Estimated by a model fitted to DFT

Vacancy-assisted diffusion of substitutional B on Zn sites in ZnO (zinc oxide) (P6<sub>3</sub>mc) (wurtzite, 1- charge state) was studied in ML-predicted r²SCAN, where its migration barrier equals 2.03 eV.
Within ML-r²SCAN, diffusion of interstitial F in CdTe (cadmium telluride) (F-43m) (zinc-blende, 1- charge state) is found to have a migration barrier of 0.92 eV.
Within ML-HSE06, the complex formed by Zr-site Cd and Zr-site Lu (CdZr–LuZr) in baddeleyite (zirconium dioxide) (remark: shallow levels aren't counted) is found to have a (+1/0) donor level above the valence band of 0.42 eV.
The complex formed by Ga-site B and a missing Ga atom (BGa–VGa) in InGaZnO<sub>4</sub> (IGZO) (P2/m) (ordered alloy phase) was studied in estimated HSE06, where its E<sub>b</sub> for neutral pair from neutral constituents (> 0 is attractive) equals 0.5 eV.
Within estimated HSE06, the complex formed by Ge at a substitutional site and Nb at a substitutional site (GeSi–NbSi) in diamond cubic silicon (Fd-3m) (remark: shallow levels aren't counted) is found to have a (+1/0) donor level below the conduction band of 0.13 eV.
Within ML-estimated HSE06, the complex formed by Al-site Fe and O-site N (FeAl–NO) in alpha-aluminum oxide is found to have an E<sub>b</sub> for Fe<sub>Al</sub>[0] + N<sub>O</sub>[-1] → (Fe<sub>Al</sub>-N<sub>O</sub>)[-1] (> 0 is attractive) of 0.48 eV.
Ge on C's site next to interstitial N in C (Fd-3m) was studied in ML-estimated HSE06, where its E<sub>b</sub> for Ge<sub>C</sub>[0] + N<sub>i</sub>[+1] → (Ge<sub>C</sub>-N<sub>i</sub>)[+1] (> 0 is attractive) equals 0.53 eV.
Within estimated HSE06, W on Hf's site next to interstitial K in monoclinic HfO2 (P21/c) is found to have an E<sub>b</sub> for W<sub>Hf</sub>[-3] + K<sub>i</sub>[0] → (W<sub>Hf</sub>-K<sub>i</sub>)[-3] (> 0 is attractive) of 1.29 eV.
Within ML-estimated HSE06, the complex formed by Mo-site Ba and Mo-site K (BaMo–KMo) in 2H-molybdenum disulphide (P6<sub>3</sub>/mmc) is found to have an E<sub>b</sub> for neutral pair from neutral constituents (> 0 is attractive) of 2.25 eV.
Within ML-estimated r²SCAN, Re migration by the interstitial mechanism in SiC (P63mc) (4H, charge -1) is found to have a migration barrier of 2.12 eV.
Within ML-estimated HSE06, the complex formed by Si-site Al and N-site Cl (AlSi–ClN) in Si<sub>2</sub>N<sub>2</sub>O (disilicon dinitride oxide) (Cmc2<sub>1</sub>) is found to have an E<sub>b</sub> for Al<sub>Si</sub>[-1] + Cl<sub>N</sub>[-2] → (Al<sub>Si</sub>-Cl<sub>N</sub>)[-3] (> 0 is attractive) of -0.83 eV.
Within ML-predicted HSE06, the complex formed by Si-site Ga and Si-site Na (GaSi–NaSi) in low quartz (silica) is found to have an E<sub>b</sub> for Ga<sub>Si</sub>[-1] + Na<sub>Si</sub>[-2] → (Ga<sub>Si</sub>-Na<sub>Si</sub>)[-3] (> 0 is attractive) of -0.94 eV.
The complex formed by Zn-site Hf and the C interstitial (Hf<sub>Zn</sub>–C<sub>i</sub>) in zincblende zinc sulphide (F-43m) was studied in ML-predicted HSE06 (remark: shallow levels aren't counted), where its (0/-1) acceptor level below the conduction band equals 0.07 eV.
The complex formed by O-site S and the F interstitial (S<sub>O</sub>–F<sub>i</sub>) in ordered Hf<sub>0.5</sub>Zr<sub>0.5</sub>O<sub>2</sub> (Pc) (ordered alloy phase) was studied in ML-estimated HSE06, where its E<sub>b</sub> for E<sub>F</sub> at the CBM (> 0 is attractive) equals 0.51 eV.
Within ML-predicted HSE06, Lu on W's site next to Ti on W's site in 2H-WSe2 (P63/mmc) (remark: shallow levels aren't counted) is found to have a (-1/-2) double acceptor level above the valence band of 0.99 eV.
Within ML-HSE06, the complex formed by Ga-site Nb and Ga-site Zr (NbGa–ZrGa) in CuAu-I ordered In<sub>0.5</sub>Ga<sub>0.5</sub>As (ordered alloy phase) is found to have an E<sub>b</sub> for Nb<sub>Ga</sub>[+2] + Zr<sub>Ga</sub>[+1] → (Nb<sub>Ga</sub>-Zr<sub>Ga</sub>)[+3] (> 0 is attractive) of -0.46 eV.
Within ML-HSE06, Co migration by the interstitial mechanism in HfSiO4 (I41/amd) (zircon-type, charge +3) is found to have a migration barrier of 1.08 eV.
The complex formed by Ga-site Sc and the H interstitial (Sc<sub>Ga</sub>–H<sub>i</sub>) in zincblende gallium arsenide was studied in ML-predicted HSE06, where its E<sub>b</sub> for E<sub>F</sub> at the VBM (> 0 is attractive) equals 0.25 eV.
B on Al's site next to Fe on Al's site in wurtzite AlN (P63mc) was studied in ML-predicted HSE06, where its E<sub>b</sub> for E<sub>F</sub> at the CBM (> 0 is attractive) equals 0.24 eV.
The complex formed by Ga-site La and Ga-site P (LaGa–PGa) in alpha-gallium nitride was studied in ML-estimated HSE06, where its E<sub>b</sub> for La<sub>Ga</sub>[0] + P<sub>Ga</sub>[+2] → (La<sub>Ga</sub>-P<sub>Ga</sub>)[+2] (> 0 is attractive) equals 0.43 eV.
Within estimated HSE06, the complex formed by N-site Se and a N interstitial (Se<sub>N</sub>–N<sub>i</sub>) in β-silicon nitride is found to have an E<sub>b</sub> for neutral pair from neutral constituents (> 0 is attractive) of 3.49 eV.
Within estimated HSE06, the complex formed by Be-site La and Be-site Mo (LaBe–MoBe) in wurtzite beryllium oxide is found to have an E<sub>b</sub> for La<sub>Be</sub>[+1] + Mo<sub>Be</sub>[+2] → (La<sub>Be</sub>-Mo<sub>Be</sub>)[+3] (> 0 is attractive) of -1.13 eV.
The complex formed by In-site Fe and P on the In site (FeIn–PIn) in ZB indium phosphide was studied in estimated HSE06, where its E<sub>b</sub> for neutral pair from neutral constituents (> 0 is attractive) equals 0.81 eV.
Within ML-estimated HSE06, Li on Ge's site next to Ti on Ge's site in rutile GeO2 (P42/mnm) is found to have an E<sub>b</sub> for E<sub>F</sub> at the CBM (> 0 is attractive) of 0.23 eV.
Within ML-predicted HSE06, the complex formed by Ga-site Sn and the Li interstitial (Sn<sub>Ga</sub>–Li<sub>i</sub>) in monoclinic gallium(III) oxide (remark: shallow levels aren't counted) is found to have a (+2/0) transition level below the conduction band of 0.05 eV.
Within estimated HSE06, diffusion of interstitial Sr in ordered Si<sub>0.5</sub>Ge<sub>0.5</sub> (F-43m) (ordered zinc-blende, 2+ charge state) is found to have a migration barrier of 1.65 eV.
Vacancy-assisted diffusion of substitutional Ga on Ni sites in NiSi<sub>2</sub> (nickel disilicide) (Fm-3m) (fluorite-type) was studied in estimated r²SCAN, where its migration barrier equals 3.46 eV.
Within ML-r²SCAN, diffusion of interstitial Ag in ZrSiO<sub>4</sub> (zirconium silicate) (I4<sub>1</sub>/amd) (zircon-type, 2+ charge state) is found to have a migration barrier of 0.26 eV.
Within ML-HSE06, the complex formed by La-site In and the Co interstitial (In<sub>La</sub>–Co<sub>i</sub>) in A-lanthana (remark: shallow levels aren't counted) is found to have a (-2/-3) triple acceptor level below the conduction band of 0.38 eV.
The complex formed by O-site Cl and Ti-site Hf (ClO–HfTi) in anatase (titanium dioxide) was studied in surrogate HSE06, where its E<sub>b</sub> for neutral pair from neutral constituents (> 0 is attractive) equals -0.21 eV.
The complex formed by Ga-site Be and Ga-site Mg (BeGa–MgGa) in zincblende gallium phosphide (F-43m) was studied in ML-HSE06, where its E<sub>b</sub> for Be<sub>Ga</sub>[-1] + Mg<sub>Ga</sub>[-1] → (Be<sub>Ga</sub>-Mg<sub>Ga</sub>)[-2] (> 0 is attractive) equals -0.32 eV.
Within ML-predicted HSE06, the complex formed by B-site Al and B-site W (AlB–WB) in cubic boron arsenide (F-43m) (remark: shallow levels aren't counted) is found to have a (+1/0) donor level above the valence band of 1.34 eV.